Machine-learning estimates, not calculations

monoclinic HfO2 in P21/c, C_O-W_Hf pair by surrogate HSE06 => binding energy at E_F = the host's own trapped hole's level -2.31 eV
tetragonal SrTiO3 in I4/mcm, Y at a site normally held by Sr as a nearest neighbour of In occupying one Sr site by estimated HSE06 => binding energy of the +2 complex -0.11 eV
AlN, As interstitial, q = +1, wurtzite by estimated r2SCAN => migration barrier 1.23 eV
bixbyite Y2O3, extra Cl atom between lattice sites and the Ga-on-Y substitution on neighbouring sites by ML-HSE06 (remark: shallow levels aren't counted) => transition level above valence band (+1/0) 2.11 eV
theta-Al2O3 in C2/m, Mg on Al's site next to interstitial vanadium (V, which isn't a vacancy) by ML-HSE06 hybrid DFT => binding energy for Mg_{Al} (q = -1) + vanadium_{i} (q = 0) → (Mg_{Al}-vanadium_{i}) (q = -1) (isolated defects minus complex) 0.32 eV
3C-SiC, Ag substituting for C and a single F interstitial side by side by ML-predicted HSE06 (remark: shallow levels aren't counted) => thermodynamic 0/-1 level above the valence band 1.37 eV
cubic InP in F-43m, interstitial Na in the first coordination shell of an interstitial K atom by ML-HSE06 => Fermi-level-dependent binding energy at the conduction band's bottom -0.27 eV
wurtzite ZnO in P63mc, complex of the Cd-on-Zn substitution and C at an interstitial site at nearest-neighbour separation by ML-predicted HSE06 => pair binding energy for a Fermi level at mid-gap 0.29 eV